Machine-learning estimates, not calculations

bcc V(100)/orthorhombic CoB(001) junction by ML-predicted r2SCAN+rVV10 -> work of separation 5.38 J/m²
ZrSi2(001)/CoAl(110) interface by ML-predicted r2SCAN+rVV10 (remark: this method has passed no lab check, and failed one on pairs that react) -> work of separation 3.05 J/m²
hexagonal SrPd5(10-10)/rhombohedral Bi(0001) junction by ML-predicted r2SCAN+rVV10 -> work of separation 2.11 J/m²
cubic FeNi3(110)/L12 HfIr3(110) junction by ML-predicted r2SCAN+rVV10 -> work of separation 4.38 J/m²